| compound | symmetry | system | theory | result |
|---|---|---|---|---|
| orthorhombic SrCaGdNbO6(110) | P222, orthorhombic | - | ML-DFT (r2SCAN) | surface formation energy 1.17 J/m^2 |
| AlSbI6 | P21/m | - | ML-r2SCAN+rVV10 | E_form -0.57 eV atom⁻¹ |
| hexagonal BaTcO3 | P63/mmc, hexagonal | - | ML-DFT (r2SCAN) | ε_∞ (r2SCAN) 6.69 |
| MgInAlO4 | Cmcm | (111) surface, from the bulk band edges | ML-hybrid DFT (HSE06) | valence band maximum below the vacuum level 7.05 eV |